At the ML-r²SCAN+rVV10 level, amorphous La45Si32B23 oxynitride with 62% N (remark: a learned potential made the glass) shows a Young's modulus of 92 GPa.
At the ML-r²SCAN+rVV10 level, amorphous Si66Al34 oxynitride with 20% N (remark: a learned potential made the glass) shows a Young's modulus of 118 GPa.
At the ML-r²SCAN+rVV10 level, IGTO glass (In:Sn:Ga = 81:12:7) (remark: a learned potential made the glass) shows a Young's modulus of 112 GPa.
At the ML-r²SCAN+rVV10 level, Se-Te-As-Hf glass (25 at.% Te, 18 at.% As and 8 at.% Hf, balance Se) (remark: a learned potential made the glass) shows a Young's modulus of 19 GPa.
At the ML-r²SCAN+rVV10 level, amorphous Ta49B36P15 oxide (remark: a learned potential made the glass) shows a Young's modulus of 68 GPa.
At the ML-r²SCAN level, non-crystalline Co3Cu2 (remark: a learned potential made the glass; the modulus is about 15% above a fully relaxed glass's) shows a Young's modulus of 125 GPa.
According to ML-r²SCAN+rVV10, Zn-Ge-In-O glass (cation ratio Zn:Ge:In = 79:11:10) (remark: a learned potential made the glass) has a Young's modulus of 90 GPa.
At the ML-r²SCAN+rVV10 level, zirconium hafnium lanthanum oxide glass (Zr0.43Hf0.38La0.19O1.905) (remark: a learned potential made the glass) shows a Young's modulus of 126 GPa.
According to ML-r²SCAN+rVV10, ZrHfON glass (20 at.% Zr, 18.5 at.% Hf, 30.8 at.% O and 30.8 at.% N) (remark: a learned potential made the glass) has a Young's modulus of 157 GPa.
At the ML-r²SCAN+rVV10 level, amorphous Ge5Sb18Te68S9 (remark: a learned potential made the glass) shows a Young's modulus of 20 GPa.
According to ML-r²SCAN+rVV10, SiGaON glass (30.1 at.% Si, 10.6 at.% Ga, 26.1 at.% O and 33.2 at.% N) (remark: a learned potential made the glass) has a Young's modulus of 159 GPa.
According to ML-r²SCAN+rVV10, Po-Hf-Se glass (37 at.% Hf and 15 at.% Se, balance Po) (remark: a learned potential made the glass) has a Young's modulus of 40 GPa.
According to ML-r²SCAN+rVV10, hafnium aluminum zirconium tantalum oxide glass (Hf0.56Al0.17Zr0.15Ta0.12O1.975) (remark: a learned potential made the glass) has a Young's modulus of 143 GPa.
According to ML-r²SCAN+rVV10, titanium hafnium niobium oxide glass (Ti0.73Hf0.18Nb0.09O2.045) (remark: a learned potential made the glass) has a Young's modulus of 125 GPa.
According to ML-r²SCAN+rVV10, tin indium titanium oxide glass (Sn0.55In0.28Ti0.17O1.86) (remark: a learned potential made the glass) has a Young's modulus of 122 GPa.
At the ML-r²SCAN+rVV10 level, Se-Si-In glass (31 at.% Si and 5 at.% In, balance Se) (remark: a learned potential made the glass) shows a Young's modulus of 15 GPa.
At the ML-r²SCAN+rVV10 level, Se-Te-W glass (25 at.% Te and 23 at.% W, balance Se) (remark: a learned potential made the glass) shows a Young's modulus of 27 GPa.
According to ML-r²SCAN+rVV10, Al-Ti-La-O glass (cation ratio Al:Ti:La = 82:16:2) (remark: a learned potential made the glass) has a Young's modulus of 153 GPa.
According to ML-r²SCAN+rVV10, amorphous Ga51Zn27Mg22 oxide (remark: a learned potential made the glass) has a Young's modulus of 105 GPa.
According to ML-r²SCAN+rVV10, amorphous W79Ti21 oxide (remark: a learned potential made the glass) has a Young's modulus of 43 GPa.
According to ML-r²SCAN+rVV10, amorphous Al71La29 oxide (remark: a learned potential made the glass) has a Young's modulus of 109 GPa.
According to ML-r²SCAN+rVV10, Si-H-B-O glass (17 at.% H, 8 at.% B and 4 at.% O, balance Si, density 1.870 g/cm³) (remark: a learned potential made the glass) has a Young's modulus of 67 GPa.
At the ML-r²SCAN+rVV10 level, AlSiZrON glass (29.1 at.% Al, 10.5 at.% Si, 2.5 at.% Zr, 34.1 at.% O and 23.7 at.% N) (remark: a learned potential made the glass) shows a Young's modulus of 178 GPa.
At the ML-r²SCAN+rVV10 level, amorphous Al36Si32B32 oxide (remark: a learned potential made the glass) shows a Young's modulus of 65 GPa.